Neural-network predictions for materials that may not exist (not simulated directly)

[ML-r2SCAN meta-GGA] Mg4Pd5In (space group P4/mmm): interband ε2 (5 eV) = 4.7
[ML-r2SCAN+rVV10] AgPrO2 (space group R-3m): vibrational free energy (200 K) = 25 meV/atom
[ML-r2SCAN meta-GGA] ReSn3Pt9W (space group C2/m): universal anisotropy index = 0.4
[ML-r2SCAN+rVV10 shifted to the HSE06 gap] Ba4SbPI2 (space group P2/m): refractive index at long wavelengths = 2.4